formula, space group, method, remark, estimated band gap [eV]
cesium praseodymium telluride CsPrTe₂, R3̄m, ML-HSE06 hybrid DFT, 4f levels left out, 1.86
Zr₇Be₃Cu₃NiTe₂₀, P4/mmm, ML-HSE06+D3, -, 0.00
Al3AsP2, P21/c, ML-HSE06 hybrid DFT, -, 2.11
Si₅O(PO₄)₆, R3̄, ML-HSE06 hybrid DFT, -, 8.05
radium nickel zirconium fluoride Ra₂NiZr₃F₂₀, P1, ML-HSE06 hybrid DFT, -, 3.56
Ca₂SeS, P4̄m2, ML-G0W0 with spin-orbit coupling, -, 4.78
beryllium zinc sulfide Be₂ZnS₃, Cc, ML-HSE06 hybrid DFT, -, 4.07
La₆FeTl₂ intermetallic, P6̄2m, ML-HSE06 hybrid DFT, -, 0.00
cobalt thorium nitride CoTh₂N₃, Immm, ML-HSE06 hybrid DFT, -, 0.00
LaNiIrGa₂ intermetallic, I4̄m2, ML-HSE06 hybrid DFT, -, 0.00
CaScInTeSe₆, Cmcm, ML-DD-r2SCANH with spin-orbit coupling, -, 1.26
ZrTiAg37Bi2AsP, P63mc, ML-HSE06 hybrid DFT, -, 0.00
LiHfInSi2O8, P63/mmc, ML-HSE06 hybrid DFT, -, 5.29
lanthanum mercury titanium oxide La₂HgTiO₆, P2₁/c, ML-GW (G₀W₀@r2SCAN), -, 3.80
Ba7Hf4O15, I4/mmm, ML-HSE06 with spin-orbit coupling, -, 4.80
Sr₈As₅Br, I4̄, ML-HSE06 hybrid DFT, -, 1.96
bismuth gallium oxide Bi₃Ga₅O₁₂, Pnma, ML-G0W0 with spin-orbit coupling, -, 4.30
magnesium tantalum oxide Mg₂Ta₂O₇, C2/m, ML-GW (G₀W₀@r2SCAN), -, 6.78
thallium tin arsenide TlSnAs₂, I4₁/a, ML-HSE06 hybrid DFT, -, 0.00
Ag₃AsS₃, R3̄, ML-HSE06 hybrid DFT, -, 2.19
Sr3La6Zn9P8S4, I-42d, ML-HSE06 hybrid DFT, -, 0.00
Hf3Ge21N32, P-6, ML-HSE06 hybrid DFT, -, 3.17
Ca2Nb2O7, Fd-3m, ML-GW (G₀W₀@r2SCAN), -, 3.25
Ca₃Ni₃(AsO₄)₄, P2₁/c, ML-HSE06 hybrid DFT, -, 4.85
Ba₂Te₂S₅, Imma, ML-HSE06 hybrid DFT, -, 0.00
BSn₂Pd₂TaO₁₂, Cmm2, ML-HSE06 hybrid DFT, -, 2.05
C₁₃H₁₅BrO₃, C2/c, ML-DD-r2SCANH with spin-orbit coupling, -, 6.28
BaZnSi₂O₆, Cmcm, ML-HSE06 hybrid DFT, -, 5.78
Na2NpFeMo2PbO12, C2/m, ML-HSE06 hybrid DFT, -, 2.63
CsSc₃BCl₁₂, P2₁2₁2₁, ML-HSE06 hybrid DFT, -, 1.45
Ag2HfSiO5, Fmmm, ML-HSE06 hybrid DFT, -, 2.76
Bi₃SbTe₆, R3̄m, ML-HSE06 hybrid DFT, -, 0.68